Estimated by a model fitted to DFT

bixbyite diindium trioxide (Ia3̄, cubic), Ca–Ca complex (Ca_In–Ca_In)
functional: ML-HSE06
binding energy (positive if they attract) (between neutral defects): 0.9 eV

Ge (Fd-3m), Re migration by the interstitial mechanism, diamond-cubic, charge -1
functional: surrogate r2SCAN
migration barrier: 1.04 eV

monoclinic hafnium(IV) oxide (P2₁/c, monoclinic), Ta–As complex (Ta_Hf–As_O)
functional: estimated HSE06
binding energy (positive if they attract) (Fermi level at mid-gap): 0.75 eV

trigonal lanthanum sesquioxide (P3̄m1, trigonal), Biᵢ diffusion, hexagonal, +3 charge state
functional: surrogate r2SCAN
migration barrier: 1.32 eV

monoclinic zirconium(IV) oxide, Zn–P complex (Zn_Zr–P_O)
functional: ML-HSE06
binding energy (positive if they attract) (between neutral defects): 5.02 eV

3C-SiC (F-43m), Zn on Si's site next to interstitial H
functional: estimated HSE06
binding energy (positive if they attract) (Zn_Si(-2) + H_i(+1) → Zn_Si–H_i(-1)): 2.32 eV

zinc-blende GaAs (F-43m), Be on Ga's site next to Ni on Ga's site
functional: ML-estimated HSE06
remark: shallow levels aren't counted
transition level above valence band (0/-1): 0.1 eV

rock salt magnesium monoxide, S–C complex (S_O–C_O)
functional: estimated HSE06
remark: shallow levels aren't counted
transition level below conduction band (+4/+2): 4.95 eV

wurtzite aluminium nitride, Na–Lu complex (Na_Al–Lu_Al)
functional: ML-estimated HSE06
remark: shallow levels aren't counted
transition level above valence band (0/-1): 1.26 eV

rhombohedral aluminum(III) oxide (R3̄c, rhombohedral), Crᵢ diffusion, corundum, +2 charge state
functional: estimated r2SCAN
migration barrier: 3.82 eV

wurtzite ZnO (P63mc), Ta on Zn's site next to Ti on Zn's site
functional: surrogate HSE06
binding energy (positive if they attract) (between neutral defects): -0.33 eV

β-gallium sesquioxide, Mo–As complex (Mo_Ga–As_Ga)
functional: ML-HSE06
remark: shallow levels aren't counted
transition level below conduction band (+2/+1): 1.6 eV

cubic diamond (carbon), Cu–Sn complex (Cuᵢ–Sn_C)
functional: estimated HSE06
remark: shallow levels aren't counted
transition level above valence band (0/-1): 4.07 eV

low quartz (silicon(IV) oxide), Y–Te complex (Y_Si–Te_O)
functional: surrogate HSE06
remark: shallow levels aren't counted
transition level above valence band (0/-1): 3.92 eV

beta-trisilicon tetranitride, Na–Na complex (Naᵢ–Naᵢ)
functional: estimated HSE06
remark: shallow levels aren't counted
transition level above valence band (+2/0): 3.78 eV

cubic boron nitride (F4̄3m, cubic), Pdᵢ diffusion, zinc-blende, neutral
functional: ML-estimated HSE06
migration barrier: 1.04 eV

cubic boron monoarsenide, Ti–Si complex (Ti_B–Si_B)
functional: ML-estimated HSE06
remark: shallow levels aren't counted
transition level above valence band (+1/0): 1.75 eV

cubic gallium(III) antimonide, O–Ga complex (O_Sb–Ga_Sb)
functional: surrogate HSE06
binding energy (positive if they attract) (Ga_Sb(-2) + O_Sb(-1) → Ga_Sb–O_Sb(-3)): -0.02 eV

monoclinic hafnium zirconate (Pc, monoclinic), C–Si complex (Cᵢ–Si_Zr), long-range-ordered alloy
functional: ML-HSE06
remark: shallow levels aren't counted
transition level above valence band (+4/+2): 2.93 eV

wurtzite GaN (P63mc), Mg on Ga's site next to a vacancy of Ga
functional: ML-predicted HSE06
binding energy (positive if they attract) (between neutral defects): 1.15 eV

cubic ceric oxide, Re–Re complex (Re_Ce–Re_Ce)
functional: ML-estimated HSE06
binding energy (positive if they attract) (Re_Ce(+1) + Re_Ce(+2) → Re_Ce–Re_Ce(+3)): 0.52 eV

2H-MoS2 (P63/mmc), N on S's site next to Si on Mo's site
functional: surrogate HSE06
binding energy (positive if they attract) (N_S(0) + Si_Mo(0) → N_S–Si_Mo(0)): 0.24 eV

GeO2 (P42/mnm), Sr migration by the vacancy mechanism, rutile, on Ge's site, paired with a vacancy of Ge, charge -6
functional: ML-estimated r2SCAN
migration barrier: 2.65 eV

anatase titanium(IV) oxide, Zr–Si complex (Zr_Ti–Si_O)
functional: ML-estimated HSE06
remark: shallow levels aren't counted
transition level above valence band (-1/-2): 3.27 eV

InGaZnO4 (P2/m), Fe migration by the interstitial mechanism, ordered crystalline, charge +1
functional: ML-predicted HSE06
migration barrier: 0.42 eV

cubic aluminium arsenide (F4̄3m, cubic), Wᵢ diffusion, zinc-blende, +1 charge state
functional: ML-predicted r2SCAN
migration barrier: 1.64 eV

zinc blende ZnS, N–H complex (Nᵢ–Hᵢ)
functional: surrogate HSE06
binding energy (positive if they attract) (H_i(+1) + N_i(-1) → H_i–N_i(0)): 2.03 eV

rhombohedral LaAlO3 (R-3c), Si on Al's site next to interstitial Cu
functional: ML-estimated HSE06
binding energy (positive if they attract) (Si_Al(+1) + Cu_i(-1) → Si_Al–Cu_i(0)): 0.54 eV